Machine-learning estimates for materials that may not exist

amorphous aluminum silicon hafnium oxynitride (Si/(Al+Si+Hf) = 0.3, Hf/(Al+Si+Hf) = 0.29, N/(N+O) = 0.5) | ML-r2SCAN meta-GGA (remark: a learned potential made the glass) | static dielectric constant: 12.6
a-Ge0.51Zr0.22Sb0.16Te0.11 | ML-r2SCAN+rVV10 (remark: a learned potential made the glass) | mass per unit volume: 5.96 g cm⁻³
Fm-3m KI(100) on P42/mnm MgF2(101) | ML-r2SCAN+rVV10 (remark: this method failed a lab check) | interfacial work of separation: 0.33 J/m^2
Ca3B2As4 (Pnnm, #58) | ML-r2SCAN and r2SCAN+rVV10 | high-frequency dielectric constant ε∞: 7.78